These notes report only estimates from a machine-learned model of what the named methods would give, not calculations or measurements. Some random noise has been added.

The surrogate r²SCAN functional places the interfacial segregation energy (energy at the preferred interface site, taking the semiconductor interior as zero) for the Zr interstitial sitting between the Pb film and the SiGe (100) surface (remark: an idealized interface) at about -1.5 eV.
Based on surrogate HSE, the E_bind for neutral defects (energy released on pairing) for the Pt-Bi pair (Pt_{i}–Bi_{Zr}) in zircon-type ZrSiO4 is estimated at 2.3 eV.
Applied to the (Cd$_{Ge}$–Bi$_{Ge}$) defect complex in zinc-blende SiGe (atomically ordered alloy), surrogate HSE gives the binding energy (positive if they attract) (between neutral defects) as 1.2 eV.
The bulk-to-interface transfer energy (dopant energy at the best interface site minus that in the semiconductor) for interstitial Zn at the Si (110) face beneath a layer of CoSi (remark: an idealized interface), according to surrogate r²SCAN, is -2.3 eV.
Our surrogate HSE estimate of the vacancy-dopant cluster binding energy (amount by which the neutral cluster lies below all its isolated neutral parts) for a complex of one vacancy and one Mg and two Sn on adjoining lattice sites in diamond cubic Si is 4.0 eV.
Surrogate HSE predicts the E_bind for neutral pair from neutral constituents (isolated defects minus complex) for the O vacancy next to a Nb interstitial (V_O–Nb_i) in cubic Y2O3 to be about 1.1 eV.
The surrogate r²SCAN number for the relaxed separation work of the RuAl (110)/NiGe (011) stack with B at 8.4 atoms per nm² between the layers (remark: not checked against measurements) is about 2.5 J/m^2.
In this work, the stepwise interstitial binding energy for Cr at an interstitial site trapped by the Zn2V cluster in diamond cubic Si (Fd-3m, cubic) (remark: all defects neutral) at the surrogate HSE level is 1.95 eV.
Result for an interface holding O at a coverage of 0.71 ML between Pt (111) and tetragonal zirconia-structured HfO2 (101) (remark: not checked against measurements), surrogate r²SCAN level, work of adhesion (energy per area to part the interface into relaxed surfaces, leaving the impurity where the energy is lower): 0.04 J/m^2.
